A fitted model's guesses for possibly hypothetical materials (not simulated directly)

ML-r2SCAN meta-GGA run on monoclinic HgPuV2O8 (C2/m, No. 12), (20-1) surface plane finished: surface energy σ = 0.43 J/m²